Surrogate-model predictions

ML-predicted HSE06 run on monoclinic ZrO2 (P21/c), Ga on O's site next to interstitial N finished: E_bind (n-type limit, EF = Ec, isolated defects minus complex) = -0.29 eV
surrogate HSE06 run on 2H-AlN, Sc_Al–Y_Al complex finished: E_bind (Sc_Al⁰ + Y_Al⁰ + e⁻ -> (Sc_Al–Y_Al)⁻¹, isolated defects minus complex) = 0.06 eV